Task: estimate the ML-r2SCAN result for DyNi4Ca [F-43m] (remark: without LO-TO splitting).
Answer: ω_max(Γ) 273 cm-1

Q: What does ML-r2SCAN give for the (101) surface of InGa2CrSe6 [P21/m]?
A: The surface energy per unit area is 0.3 J m-2.

Task: estimate the ML-r2SCAN+rVV10 result for melt-quenched amorphous In0.6Bi0.2Sn0.2Ox (remark: a learned potential made the glass).
Answer: elastic modulus 91 GPa

Q: What does ML-r2SCAN with HSE06 band edges give for N(O) in rhombohedral rubidium thulium oxide RbTmO2 [R-3m, No. 166] (in the growth that favours it most) (remark: further charges may be stable)?
A: The formation energy (E_F = E_g/2) is 2.3 eV.

Task: estimate the ML-r2SCAN+rVV10 with HSE06 band edges result for Te(Hg) in monoclinic magnesium mercury telluride Mg2HgTe3 [Cc, No. 9] (remark: further charges may be stable).
Answer: charge-state transition level (1-/0) referenced to the VBM 1.6 eV

Q: What does ML-r2SCAN give for orthorhombic Ti-Pt compound TiPt2 [Cmcm, No. 63]?
A: The enthalpy of formation is -1.0 eV atom⁻¹.

Q: What does ML-r2SCAN+rVV10 give for R-3m Bi3Se4(0001) on R-3m Sb2Te3(0001) (remark: this method failed a lab check)?
A: The work of separation is 0.3 J m-2.

Task: estimate the ML-r2SCAN+rVV10 with HSE06 band edges result for the rhombohedral RbNdO2(0001)/hexagonal MoS2(0001) interface (remark: 4f levels left out).
Answer: ΔE_v (RbNdO2 relative to MoS2) 0.5 eV

Task: estimate the ML-r2SCAN result for a (1 1 0) slab of orthorhombic Y-Bi compound Y5Bi [Cmmm, No. 65].
Answer: workfunction 3.1 eV

Task: estimate the ML-r2SCAN result for tetragonal uranium copper selenide UCu3Se4 [I-42m, No. 121].
Answer: intrinsic resistivity at 300 K 115 μΩ-cm

Task: estimate the ML-r2SCAN result for Sr3Sm4O9 [R3] (remark: without LO-TO splitting).
Answer: ω_max(Γ) 608 cm-1

Task: estimate the ML-r2SCAN result for a dilute La solute in Fe [Pm-3n].
Answer: solution enthalpy referenced to the pure solute element 3.6 eV

Q: What does ML-r2SCAN give for tetragonal La2YHf2CoSnMo [P4/mmm, No. 123]?
A: The predicted bandgap is 0.0 eV.

Q: What does ML-r2SCAN give for tetragonal Zn-Sn-Ir compound Zn2SnIr [P4/mmm, No. 123]?
A: The shear modulus of elasticity is 40 GPa.

Q: What does ML-r2SCAN give for a (1 1 1) slab of tetragonal barium strontium mercury oxide Ba2SrHgO4 [P4/mmm, No. 123]?
A: The surface energy per unit area is 0.5 J m-2.

Task: estimate the ML-r2SCAN with HSE06 band edges result for V(H) in hexagonal aluminum zinc osmium hydride AlZn4Os2H13 [P6_3/mmc, No. 194] (remark: further charges may be stable).
Answer: charge-state transition level (0/1+) referenced to the VBM 2.1 eV

Q: What does an ML model of a dielectric-dependent hybrid with spin–orbit coupling give for the junction between BiAlO3 and Na0.5Ag0.5SbO3, coherently strained to (001)-oriented SrTiO3 (remark: this method failed a lab check)?
A: The ΔE_c (Na0.5Ag0.5SbO3 relative to BiAlO3) is -1.1 eV.

Q: What does ML-r2SCAN+D3 give for amorphous As13Si25Ge15S47 (remark: a learned potential made the glass)?
A: The energy of formation is -0.3 eV atom⁻¹.

Q: What does ML-r2SCAN with HSE06's shift give for melt-quenched amorphous Ti0.45Si0.44Al0.11Ox (remark: a learned potential made the glass; this method failed a lab check)?
A: The predicted Tauc gap energy E_T is 4.5 eV.

Q: What does ML-r2SCAN+rVV10 give for La4Ga2P [C2/m]?
A: The shear modulus of elasticity is 24 GPa.

Task: estimate the ML-r2SCAN result for Cs2MnWN4 [Cm].
Answer: shear modulus of elasticity 25 GPa

Task: estimate the ML-r2SCAN+rVV10 with HSE06 band edges result for the orthorhombic NdRhO3(100)/rhombohedral Ba2PCl(0001) interface (remark: 4f levels left out).
Answer: ΔE_v (NdRhO3 relative to Ba2PCl) -1.1 eV

Q: What does ML-r2SCAN give for melt-quenched amorphous Ga0.51Ta0.49Ox (remark: a learned potential made the glass)?
A: The DC dielectric constant is 13.

Task: estimate the ML-r2SCAN+rVV10 result for triclinic CaSnAs2S8 [P-1, No. 2].
Answer: shear modulus of elasticity 12 GPa

Q: What does ML-r2SCAN give for cubic Li-Mg-Pt-Al compound LiMgPtAl [F-43m, No. 216]?
A: The shear modulus of elasticity is 55 GPa.

Task: estimate the ML-r2SCAN+rVV10 result for cubic Sr3B2N4 [Pm-3m, No. 221] (remark: without LO-TO splitting).
Answer: ω_max(Γ) 1768 cm-1

Q: What does ML-r2SCAN with HSE06's shift give for melt-quenched amorphous Si-Al-O-N (cation ratio Si:Al = 61:39, N/(N+O) = 0.37) (remark: a learned potential made the glass; this method failed a lab check)?
A: The predicted Tauc gap energy E_T is 5.4 eV.

Task: estimate the ML-r2SCAN+rVV10 result for rhombohedral Ba3NaCrGe3O7 [R-3, No. 148].
Answer: electron effective mass 1.8 m_e

Task: estimate the ML-HSE06 result for monoclinic praseodymium thulium sulfide PrTm3S6 [P2_1/m, No. 11] (remark: 4f levels left out).
Answer: predicted bandgap 1.8 eV

Task: estimate the ML-r2SCAN with HSE06 band edges result for La(Ba) in double perovskite Ba2InSbO6 (in the growth that favours it most) (remark: further charges may be stable).
Answer: formation energy (E_F = E_g/2) -1.2 eV

Task: estimate the ML-r2SCAN+rVV10 with HSE06 band edges result for monolayer PbI2 on ZrSiTe (remark: this method failed a lab check).
Answer: Φ_Bn 0.7 eV

Task: estimate the ML-r2SCAN+rVV10 result for melt-quenched amorphous TeLaOx (Te:La = 78:22) (remark: a learned potential made the glass).
Answer: mass per unit volume 5.6 g/cm^3